formula & functional & remark & static dielectric constant \\
\hline
amorphous Zn66Si26In8 oxide & ML-r²SCAN & a learned potential made the glass & 10.2 \\
Al$_{0.47}$Y$_{0.27}$Si$_{0.26}$O$_{1.332}$N$_{0.199}$ glass & ML-r²SCAN & a learned potential made the glass & 10.4 \\